Bi3 Pb1 S6 (100) surface (space group Cmc21) | ML-r2SCAN+rVV10 | work function: 5.15 eV
Mo1 O6 Pa1 Sc1 (space group P-31c) | ML-r2SCAN meta-GGA | plasma frequency: 0.70 eV
2L-FeGa2Te4 | ML-r2SCAN+rVV10 (remark: this method failed a lab check) | work of separation: 0.264 J/m²
amorphous IGZO (In:Ga:Zn = 68:17:15) | ML-r2SCAN+rVV10 (remark: a learned potential made the glass) | formation energy: -1.78 eV/atom
2L-AgLi2S2O6F6 | ML-r2SCAN+rVV10 (remark: this method failed a lab check) | work of separation: 0.216 J/m²
Ga(010) on YPO4(100) (zircon structure) | ML-r2SCAN+rVV10 with HSE06 band edges | electron barrier: 3.48 eV
LiBC (lithium borocarbide) (space group P63/mmc) | ML-r2SCAN meta-GGA | mean electron effective mass: 0.37 electron masses
Cd1 Pd12 Ti3 (space group P4/mmm) | ML-r2SCAN meta-GGA | estimated band gap: 0.00 eV
Cu1 Ga2 Ir3 Mg3 (space group P-62m) | ML-r2SCAN meta-GGA | plasma frequency: 4.68 eV
Hf15 O12 S8 Y5 (space group P21/c) | ML-r2SCAN meta-GGA | bulk modulus: 154 GPa
junction between AlGaSb (25% Al) and Zn0.0625Cd0.5625Mg0.375S0.375Te0.625, coherently strained to (110)-oriented AlSb | ML-HSE06+SOC (remark: this method failed a lab check) | hole barrier from the first layer into the second: 1.21 eV
Pb2Ta2O7 (lead pyrotantalate) (space group C2) | ML-r2SCAN+U | mean electron effective mass: 0.89 electron masses
Mg1 Se4 Zn3 (331) surface (space group P-43m) | ML-r2SCAN+rVV10 | surface energy: 0.71 J/m²
Ni2Ge on AlSb(001) | ML-r2SCAN meta-GGA | interface energy: 0.79 J/m²
Mg17Al14AgAu9 (space group Cm), (40-1) surface | ML-r2SCAN meta-GGA | surface energy: 0.96 J/m²
F7 Si1 V1 (space group C2/c) | ML-r2SCAN+U and HSE06 | static dielectric constant: 4.92
amorphous N-Bi-H (37 at.% Bi and 22 at.% H, balance N, mass density 2.210 g cm⁻³) | ML-r2SCAN+rVV10 (remark: a learned potential made the glass) | formation energy: -0.01 eV/atom
Br1 I5 Rb6 (001) surface (space group C2/m) | ML-r2SCAN+rVV10 | surface energy: 0.19 J/m²
amorphous Zr45Al43P12 oxide | ML-r2SCAN meta-GGA (remark: a learned potential made the glass) | static dielectric constant: 13.6
Ge3 Sn2 Y4 Zn4 Zr2 (space group Cmcm) | ML-r2SCAN meta-GGA | plasma frequency: 2.24 eV
amorphous Si74Ti15P11 oxide | ML-r2SCAN with HSE06's shift (remark: a learned potential made the glass; this method failed a lab check) | estimated Tauc gap: 4.88 eV
O6 Sc1 V2 Zr1 (1-11) surface (space group P1), from the bulk band edges | ML-HSE06 hybrid DFT | ionization potential: 4.46 eV
Cs1 O8 S2 Sb1 (space group P-3), 300 K | ML-r2SCAN meta-GGA | isotopically pure lattice thermal conductivity: 0.78 W/(m K)
Br1 H1 O1 Sn1 (space group C2/m) | ML-r2SCAN+rVV10, quasi-harmonic to first order | mean linear thermal expansion at 300 K by r2SCAN: 23.4 10⁻⁶/K
As2 La1 Pt1 Rh1 (space group P4/nmm) | ML-r2SCAN meta-GGA | estimated band gap: 0.00 eV
Tl(0001) on LaPO4(010) (monazite structure) | ML-r2SCAN+rVV10 with HSE06 band edges | electron barrier: 3.06 eV
Pt1 S1 Y2 (021) surface (space group Cmcm) | ML-r2SCAN meta-GGA | work function: 3.11 eV
Au1 Lu1 (space group Pm-3m), neutral Lu vacancy defect (Vac(Lu)), Lu-rich regime | ML-r2SCAN meta-GGA | formation energy: 1.92 eV
Ca2 Nb1 O6 Y1 (space group Pc) | ML-r2SCAN meta-GGA | bulk modulus: 140 GPa
Ag2 Ge1 Mg1 S4 (211) surface (space group I-4) | ML-r2SCAN meta-GGA | ionization potential: 5.84 eV
Pd3Be on amorphous HfO2 | ML-r2SCAN meta-GGA (remark: a learned potential made the glass; this method failed a lab check) | effective work function: 4.58 eV
Al2 Au3 Cu1 (space group Imma) | ML-r2SCAN meta-GGA | formation energy: -0.28 eV per atom